A fitted model's guesses for real and hypothetical materials (not calculations)

We ran ML-DFT-r2SCAN on orthorhombic Al3Ag4Si4 (Immm) and found that its abs. cross section per particle volume (small sphere in water, 400–700 nm) is 9.8 μm²/μm³.
When GeP2 (Pa-3) is calculated with ML-DFT-r2SCAN, the abs. cross section per particle volume (small sphere in water, 400–700 nm) is 8.49 μm²/μm³.
When AlSr (I41/amd) is calculated with ML-DFT-r2SCAN, the abs. cross section per particle volume (small sphere in water, 400–700 nm) is 23.1 μm²/μm³.
When trigonal NiAuSi2 (P-3m1) is calculated with ML-DFT-r2SCAN, the abs. cross section per particle volume (small sphere in water, 400–700 nm) is 16.9 μm²/μm³.